README: all listed values are machine-learned estimates of what the stated method would give and should not be cited as calculations or measurements. Some random noise has been added.

Density functional theory with ML-r2SCAN puts the interfacial segregation energy (energy at the preferred interface site, taking the semiconductor interior as zero) for interstitial Cl at the interface between TaC (rock salt) and Ge (110) (remark: an idealized interface) at -2.64 eV.
If ML-r2SCAN is used for the F interstitial in the interfacial region of Gd3Si5/Si (110) (remark: an idealized interface), the resulting segregation energy per dopant atom is -3.2 eV.
We report the ML-r2SCAN interface segregation energy (lowest-energy interface site minus semiconductor bulk site) for the F interstitial at the interface of Si (001) with an overlayer of amorphous Al2O3 (remark: an idealized interface; a learned potential made the glass) as -2.5 eV.
This section concerns the Ti_i defect in the interfacial region of amorphous Ho2Si2O7/Si (001) (remark: an idealized interface; a learned potential made the glass), whose minimum segregation energy (interface minus semiconductor interior, at the most favourable site) in ML-r2SCAN is about -4.8 eV.
System: the BeAu/Si (111) heterointerface hosting a single Ni interstitial (remark: an idealized interface); functional: ML-r2SCAN; solute segregation energy (energy with the dopant at its preferred interface site less that with it in the semiconductor): -1.0 eV.
When the Zn_i defect at the boundary between SiGe (110) and a film of Ni2Si (remark: an idealized interface) is treated with ML-r2SCAN, the interfacial dopant segregation energy is about -2.6 eV.
The ML-r2SCAN solute segregation energy (energy with the dopant at its preferred interface site less that with it in the semiconductor) for one Co atom in an interstitial position at the interface of amorphous SiO1.22N0.52 on Si (001) (remark: an idealized interface; a learned potential made the glass) is -0.3 eV.
The ML-r2SCAN data give the segregation energy (negative when the best interface site is more stable than a site inside the semiconductor) for the YGa6/Si (001) interface with a single Zn interstitial (remark: an idealized interface) as -1.9 eV.
The value we adopt for the ML-r2SCAN segregation energy (minimum dopant energy over interface sites minus its energy within the semiconductor) of B at a site normally held by Si at the Nb3Pt/Si (001) interface (remark: an idealized interface) is about -1.3 eV.
ML-r2SCAN interface segregation energy (lowest-energy interface site minus semiconductor bulk site) for Sr5Ge3 (relaxed from COD 8101451) on Ge (110) with a single Sc interstitial at the interface (remark: an idealized interface): -2.13 eV.
Our ML-r2SCAN estimate of the interfacial dopant segregation energy for the Hf5Si3/Ge (110) interface with the Nb interstitial (remark: an idealized interface) is -4.1 eV.
Q: What is the ML-r2SCAN dopant segregation energy for substitutional Ga on the Si site at the Si (111) face beneath a layer of ErS (remark: an idealized interface)? A: about -0.61 eV.
Density functional theory with ML-r2SCAN puts the dopant segregation energy (positive if the dopant prefers the semiconductor interior to every interface site) for a substitutional Te atom located at the SiGe (001)/YGa6 boundary (remark: an idealized interface) at -0.90 eV.
Property: segregation energy (dopant energy at the best interface site minus that inside the semiconductor); system: ErS on Si (111) with S on the Si sublattice at the interface (remark: an idealized interface); ML-r2SCAN value: about -2.20 eV.
The table lists the ML-r2SCAN dopant segregation energy for a single C interstitial at the interface of Si (001) with an overlayer of Y5Ge3 (Mn5Si3 type) (remark: an idealized interface) as -2.90 eV.
